hexagonal Ge3 Mn18 Nb1 Zr2 in P-6m2 by ML-r²SCAN => elastic stiffness C11 174 GPa
tetragonal Ni1 O11 Ta4 in P4_2/nmc by ML-r2SCAN+U and HSE06 => intensity of the strongest IR band 5319 km/mol
monoclinic As2 La4 O1 P1 in P2/m by ML-r²SCAN => longitudinal wave velocity 4.81 km s⁻¹
tetragonal Au1 Pt1 Si1 Zn2 in I4mm by ML-r²SCAN => N(EF) 0.257 per eV per atom
hexagonal Bi8 Mn9 in P-6m2 by ML-r²SCAN => saturation magnetisation μ_0M_s 1.029 T
orthorhombic Fe5 Ga4 Tc1 in Pmmm by ML-r²SCAN => volumetric mass density 8.46 g/cm³
tetragonal Bi1 Hf4 Sb1 in I4mm by ML-r²SCAN => resistivity × MFP along the best axis 14.6 ×10⁻¹⁶ Ω m²
Ca2Zr2Sc2IrAu3 in Cm by ML-r²SCAN => smallest intraband plasma frequency 1.74 eV
tetragonal Fe4 Mo3 O14 in P4_2/mcm by ML-r2SCAN+U => saturation magnetisation μ_0M_s 0.008 T
orthorhombic Ag1 Gd2 K1 Se4 in Cmcm by ML-r2SCAN+rVV10 and PBEsol => intensity of the strongest IR band 495 km/mol
BaRh2Sn in P63/mmc by ML-r²SCAN => daylight transmittance of a 10 nm film 35.3 %
RhPS in P213 by ML-r²SCAN => dimensionless Fröhlich coupling strength for electrons 0.177